Estimated by a model fitted to DFT

Task: estimate the ML-estimated r2SCAN+rVV10 result for Pm-3m ZrRu(100) on P-4m2 AlGaAs2(100) [zincblende (110)] (remark: this method failed a lab check: work of separation).
Answer: work of separation per unit area 3.2 J m-2

Q: What does ML-estimated r2SCAN+rVV10 give for Ta2C(0001) with a Ca(001) overlayer (remark: this method has passed no lab check, and failed one on pairs that react)?
A: The interface separation energy is 2.1 J m-2.